Estimates, from a fitted model

For each compound: ML-estimated band gap [eV]; ML-estimated θ_D [K]
Sn2SbS1.13Se0.87I3 (Cmcm) 1.55 145
KNd2CuSe4 (Cmcm) 1.60 220
Ga2GeF10 7.82 371
In2Ag2SnS6 1.71 217
AsPPt0.99Rh0.01 0.48 412
CsZr1.17W0.83O6 3.59 338
ZnCo3Se4S 0.76 327
PSeCl 2.59 167
Hg3Bi2(SeI4)2 2.00 106
Ca2FeWCo3O10 1.72 454
Fe0.8Sb1.2O3 1.83 301
SnTe0.01Se0.99 0.86 191
K2La2Pb4SeS10 1.62 194
Na3Ag8Se6 1.01 168
Fe2GeO4(OLi)2 (C2/c) 2.48 557
Al2Fe2Rh2O9 1.66 593
SrCd1.84S0.16P2 1.47 289
Co3Nb2H4O10 2.60 469
Ta4Cu5O15 2.54 360
Zr1.8Hf0.2ON2 (P-3m1) 3.03 550
Eu11O20 3.16 380
CdIn2S5Sn 1.77 230
La1.54Y0.46Te3 0.64 203
TaCNCl4O 3.25 156